Surrogate-model predictions

Task: estimate the ML-estimated HSE06 hybrid DFT result for the Sr(Hf)–Re(Hf) complex in monoclinic HfO2 (P21/c) (remark: shallow levels aren't counted).
Answer: (3-/4-) thermodynamic transition level above the valence band edge 5.6 eV